Machine-learning estimates, not calculations

Task: estimate the ML-estimated HSE06 result for the Ba_Al–Si_Al complex in AlN (remark: shallow levels aren't counted).
Answer: double donor level (+2/+1) above E_v 0.58 eV

Task: estimate the ML-r2SCAN result for interstitial Ge diffusion in hexagonal BN (P6_3/mmc) (singly positive).
Answer: migration barrier 0.32 eV

Task: estimate the ML-HSE06 result for the Fe_Mg–Nb_Mg complex in MgO (remark: shallow levels aren't counted).
Answer: double donor level (+2/+1) above E_v 3.67 eV

Task: estimate the ML-HSE06 result for the Si_Al–Si_O complex in α-Al2O3 (R-3c) (remark: shallow levels aren't counted).
Answer: transition level (-1/-3) above E_v 7.35 eV

Q: What does ML-estimated HSE06 give for the Cr_i–Cr_i complex in HfZrO4 (Pc) (modeled as an ordered alloy)?
A: The association energy (positive means attraction) for (Cr_i–Cr_i)^•••• formed from Cr_i^•• + Cr_i^•• is 0.03 eV.

Task: estimate the surrogate HSE06 result for the C_Si–Fe_Si complex in alpha-quartz SiO2.
Answer: association energy (positive means attraction) for (C_Si–Fe_Si)′′ formed from C_Si^× + Fe_Si′ + e⁻ 0.66 eV

Q: What does ML-r2SCAN give for Vac_C-mediated As_C diffusion in 4H-SiC (P6_3mc) (singly negative)?
A: The migration barrier is 3.83 eV.

Task: estimate the estimated HSE06 result for the Ca_Sr–Co_i complex in tetragonal SrTiO3 (I4/mcm) (remark: shallow levels aren't counted).
Answer: double donor level (+2/+1) below E_c 1.26 eV

Q: What does ML-predicted HSE06 give for the Au_C–O_C complex in C (Fd-3m)?
A: The association energy (positive means attraction) for (Au_C–O_C)^× formed from Au_C^× + O_C^× is 5.13 eV.

Task: estimate the ML-estimated r2SCAN result for Br migration by the interstitial mechanism in YF3 (Pnma) (orthorhombic, charge +1).
Answer: migration barrier 0.88 eV

Task: estimate the ML-estimated HSE06 result for Ga on Hf's site next to Ti on Hf's site in HfSiO4 (I41/amd).
Answer: association energy (positive means attraction) for neutral defects 0.14 eV

Q: What does surrogate HSE06 give for the Fe_Zr–Hf_Zr complex in monoclinic ZrO2 (remark: shallow levels aren't counted)?
A: The acceptor level (0/-1) below E_c is 3.95 eV.